a Pt3Sn(111) coating on ZrO2(110) (polar orthorhombic hafnia structure) was studied in ML-r2SCAN+rVV10 (remark: this method failed a lab check), where its W_sep equals 1.48 J/m2.
orthorhombic Ru6NbTi5 (Immm) was studied in ML-r²SCAN, where its compression modulus equals 236 GPa.
Within ML-r2SCAN with HSE06's shift, amorphous Al44Si32Hf24 oxynitride with 28% N (remark: a learned potential made the glass; this method failed a lab check) is found to have a predicted Tauc gap of 4.54 eV.
Tm2Hf15SnBr2O34 (P21/c) (temperature: 300) was studied in ML-r2SCAN+D4, where its isotope-pure κ_ph at room temperature, averaged over directions (BTE, r2SCAN) equals 4.2 W/m·K.
Within ML-r2SCAN with HSE06 band edges, Te vacancy in AgGaTe2 (I-42d) (in the growth that favours it most) (remark: further charges may be stable) is found to have a formation energy with the Fermi level at midgap of 1.94 eV.
monoclinic ordered MgSi0.5Ge0.5N2(010) surface (Pc) was studied in ML-r²SCAN, where its E_vac − E_VBM equals 5.02 eV.
Within ML-r2SCAN+rVV10, monoclinic BaI2O6 (P21/c) is found to have a predicted band gap E_g of 4.10 eV.
orthorhombic VAg4Sb11O32 (Fmmm) was studied in ML-HSE, where its predicted band gap E_g equals 1.29 eV.
Within ML-r²SCAN, Cu3SbTe4 (P-43m) is found to have an electron-phonon resistivity at 300 K of 50 micro-ohm cm.
Within ML-r2SCAN+rVV10 with HSE06 band edges, P42/mnm RuIn3(001) on I-42d CuGaS2(110) is found to have a ΔE_v (RuIn3 relative to CuGaS2) of 0.82 eV.
Within ML-r²SCAN, hexagonal MnPuP (P63/mmc) is found to have a shear modulus of elasticity of 58 GPa.
The (110) surface of Ca2Hf3O8 (C2/m) (from the bulk band edges) was studied in ML-HSE, where its E_vac − E_VBM equals 7.40 eV.